crystal, symmetry, system, functional, RPBE ΔE_ads(*H) [eV]
Al2InCu9Te12, C2/m, (31-1) surface, ML-RPBE, -0.08
SrVCd(210) slab, Pnma, -, ML-RPBE, -0.55